AlP–InAs heterointerface, coherently strained to (001)-oriented GaAs
functional: ML-HSE06 + SOC
remark: this method failed a lab check
hole barrier from the first layer into the second: -1.2 eV

MgTe–HgCdTe (50% Hg) heterointerface, coherently strained to (001)-oriented CdTe
functional: ML-HSE06 + SOC
remark: this method failed a lab check
hole barrier from the first layer into the second: -0.9 eV

Zn–In0.375Al0.625As0.125P0.875 heterointerface, coherently strained to (110)-oriented Ge
functional: ML-HSE06 + SOC
remark: this method failed a lab check
hole barrier from the first layer into the second: 0.4 eV

In0.125Ga0.875As/ZnSe on GaAs(110)
functional: ML-HSE06 + SOC
remark: this method failed a lab check
hole barrier from the first layer into the second: 1.0 eV

Al0.875Ga0.125As/Si on Sn(001)
functional: ML-HSE06 + SOC
remark: this method failed a lab check
hole barrier from the first layer into the second: -0.4 eV

AlAs0.5625P0.4375/In0.5Al0.5As0.0625P0.9375 on InP(001)
functional: ML-HSE06 + SOC
remark: this method failed a lab check
hole barrier from the first layer into the second: 0.1 eV

Al0.0625Ga0.9375P0.6875Sb0.3125–Al0.0625Ga0.9375As0.125Sb0.875 heterointerface, coherently strained to (001)-oriented InAs
functional: ML-HSE06 + SOC
remark: this method failed a lab check
hole barrier from the first layer into the second: -0.1 eV

In0.5Al0.5As0.5Sb0.5–AlGaSb (81.25% Al) heterointerface, coherently strained to (001)-oriented In0.25Al0.75Sb
functional: ML-HSE06 + SOC
remark: this method failed a lab check
hole barrier from the first layer into the second: -0.1 eV

InGaAs (50% In)–MgSSe (37.5% Se) heterointerface, coherently strained to (001)-oriented InP
functional: ML-HSE06 + SOC
remark: this method failed a lab check
hole barrier from the first layer into the second: 2.0 eV

GaSb–InAlAs (6.25% In) heterointerface, coherently strained to (001)-oriented GaAs0.6875Sb0.3125
functional: ML-HSE06 + SOC
remark: this method failed a lab check
hole barrier from the first layer into the second: 1.5 eV

InAlAs (62.5% In)–InAlAs (43.75% In) heterointerface, coherently strained to (001)-oriented InAs
functional: ML-HSE06 + SOC
remark: this method failed a lab check
hole barrier from the first layer into the second: 0.0 eV

In0.25Ga0.75N/In0.0625Al0.9375N on In0.375Ga0.625N(0001)
functional: ML-HSE06 + SOC
remark: this method failed a lab check
hole barrier from the first layer into the second: 0.5 eV

InAs–AlAsSb (93.75% Sb) heterointerface, coherently strained to (001)-oriented GaSb
functional: ML-HSE06 + SOC
remark: this method failed a lab check
hole barrier from the first layer into the second: -0.2 eV

InAlP (31.25% In)–InGaP (50% In) heterointerface, coherently strained to (001)-oriented Si0.03Ge0.97
functional: ML-HSE06 + SOC
remark: this method failed a lab check
hole barrier from the first layer into the second: -0.3 eV

In0.125Al0.875As0.5625P0.4375–InP heterointerface, coherently strained to (001)-oriented InP
functional: ML-HSE06 + SOC
remark: this method failed a lab check
hole barrier from the first layer into the second: 0.0 eV

Zn0.75Cd0.25S0.75Te0.25–In0.8125Al0.1875As0.0625P0.9375 heterointerface, coherently strained to (001)-oriented GaAs
functional: ML-HSE06 + SOC
remark: this method failed a lab check
hole barrier from the first layer into the second: -0.2 eV